Values estimated by a neural network for real and hypothetical materials (not calculations).

Calculations on the interface between V (110) and MgWO4 (010) (wolframite structure) with ML-r²SCAN+rVV10 with HSE06 band edges yield a ΦBn of 0.55 eV. Calculations on the interface between Sb (0001) and CaTiO3 (100) (orthorhombic perovskite structure) with ML-r²SCAN+rVV10 with HSE06 band edges yield a ΦBn of 0.65 eV.